Output of a DFT surrogate for real and hypothetical materials:

When the NdAlBi2 (2 1 1) surface [I4/mcm] is calculated with ML-r2SCAN+rVV10, the specific surface energy is 0.74 J m⁻².
We ran ML-r2SCAN with HSE06's shift on amorphous aluminum titanium niobium oxide (Al0.76Ti0.14Nb0.1O1.67) (remark: a learned potential made the glass; this method failed a lab check) and found that its estimated Tauc-plot optical bandgap is 4.31 eV.
We ran ML-r2SCAN+rVV10 on amorphous Se-Ge-Ga (43 at.% Ge and 9 at.% Ga, balance Se) (remark: a learned potential made the glass) and found that its gravimetric density is 4.84 g/cm^3.
When ScRh4Al2 [Pnma] is calculated with ML-DFT-PBEsol, the resistivity ρ at 300 K is 34.4 μΩ cm.
We ran ML-DFT-r2SCAN on Hf3WC4 [R-3m] and found that its enthalpy of formation is -0.79 eV/atom.
When LaCu5P3 [Cmcm] is calculated with ML-DFT-r2SCAN, the estimated band gap Eg is 0.00 eV.
We ran ML-DFT-r2SCAN on a Pt3Pb/Ga2AsP(001) Schottky contact and found that its interface energy E_int is -0.32 J m⁻².
When AgCuMgF6 [P-31c] is calculated with ML-DFT-r2SCAN, the electron band mass is 8.6 m₀.
We ran ML-DFT-r2SCAN on Zr3TlC [Cmcm] and found that its enthalpy of formation is -0.62 eV/atom.
We ran an ML model of a dielectric-dependent hybrid + SOC on Ba0.5Pb0.5SnO3/Ba0.5Sr0.5Zr0.75Sn0.25O3 on AgNbO3(001) (remark: this method failed a lab check) and found that its VBO (Ba0.5Pb0.5SnO3 − Ba0.5Sr0.5Zr0.75Sn0.25O3) is 0.58 eV.
When Pd(111) bonded to diamond-type C(111) is calculated with ML-r2SCAN+rVV10 with HSE06 band edges, the Schottky barrier Φn is 3.90 eV.
When Cl4Sb3Te [P-6m2] is calculated with ML-DFT-r2SCAN, the enthalpy of formation is -0.65 eV/atom.
We ran ML-r2SCAN+rVV10 on amorphous SiAlCaON (29.2 at.% Si, 6.9 at.% Al, 2.3 at.% Ca, 42.5 at.% O and 19.1 at.% N) (remark: a learned potential made the glass) and found that its gravimetric density is 2.69 g/cm^3.
When the InAlAs (In fraction 0.1875)/In0.125Al0.1875Ga0.6875As heterojunction grown on GaAs(001) is calculated with ML-HSE06 + SOC (remark: this method failed a lab check), the VBO (In0.1875Al0.8125As − In0.125Al0.1875Ga0.6875As) is -0.33 eV.
When Ge as a dilute alloying solute in Pt [Fm-3m] is calculated with ML-DFT-r2SCAN, the ΔH_sol (elemental solute reference) is -0.72 eV.
When the Ti2Ta3Zn (11-21) surface [P-3m1] is calculated with ML-DFT-r2SCAN, the specific surface energy is 2.31 J m⁻².
We ran ML-r2SCAN+rVV10 on CsNi12Mo4Te8 [P-6m2] and found that its bulk modulus B0 is 48.5 GPa.
When the dolomite-type BaSn(BO3)2 (0001) surface is calculated with ML-DFT-r2SCAN, the VBM depth below vacuum is 3.95 eV.
We ran ML-DFT-r2SCAN on a dilute Ta solute in Ir [Fm-3m] and found that its ΔH_sol (elemental solute reference) is -2.35 eV.
We ran ML-DFT-r2SCAN on Sr2Si2Ge7 [Pnma] and found that its lattice contribution to the thermal conductivity at 300 K (directional average, single isotope per element, r2SCAN + BTE) is 1.69 W/m-K.
When NaIn2VF6 [R-3m] is calculated with ML-r2SCAN+U, the hole eff. mass is 11.3 m₀.
When Li4ZnSn2Sb8Pd8 [R-3m] is calculated with ML-r2SCAN, quasi-harmonic to first order, the average linear CTE at 300 K (r2SCAN) is 17.1 ppm/°C.
We ran ML-DFT-r2SCAN on the (10-1) surface of CaAsO3 [P-1] (from the bulk band edges) and found that its VBM depth below vacuum is 6.23 eV.
We ran ML-r2SCAN+rVV10 with HSE06 band edges on Na(110) on SnO2(100) (rutile structure) and found that its Schottky barrier Φn is -0.74 eV.